Machine-learned estimates follow: all values approximate what the named method would give, and none is a calculation or measurement. Some random noise has been added.

In this work, the neutral-state binding energy for the nearest-neighbour pair of one Ru atom in place of a host Ga atom and one Sc atom in an interstitial position in GaN at the ML-estimated HSE06 level is about 1.3 eV.
The entry for S at an interstitial site at the boundary between Si(110) and a film of CaSi (remark: an idealized interface) records the ML-estimated r2SCAN dopant segregation energy (positive if the dopant prefers the semiconductor interior to every interface site) as -3.11 eV.
Estimated interfacial segregation energy (energy at the preferred interface site, taking the semiconductor interior as zero) for Al substituting for Si placed at the Ti3Ga-on-Si(111) interface (remark: an idealized interface) (ML-estimated r2SCAN): -1.1 eV.
With the ML-estimated HSE06 functional, the complex binding energy (sum of the two neutral formation energies minus that of the neutral pair) for Zr on the La sublattice with an extra O atom between lattice sites as its nearest neighbour in La2O3 (P-3m1) works out to 3.68 eV.
Evaluating the relaxed work of separation (impurity left on the energetically preferred surface) for the Rh(111)/Pt-ended delafossite-type PtCoO2(0001) interface with 6.3 N atoms per square nanometre (remark: not checked against measurements) with ML-estimated r2SCAN gives 3.6 J/m².
For the neutral binding energy (referenced to the two isolated neutral defects, positive if pairing is favoured) for Si (Fd-3m) with substitutional Nb on the Si site sitting right next to Sr substituting for Si, the ML-estimated HSE06 value is 3.78 eV.
Applied to a substitutional Ga atom placed at the amorphous La0.6Al0.4O1.5-on-Ge(001) interface (remark: an idealized interface; a learned potential made the glass), ML-estimated r2SCAN gives the interface segregation energy (lowest-energy interface site minus semiconductor bulk site) as about 0.0 eV.
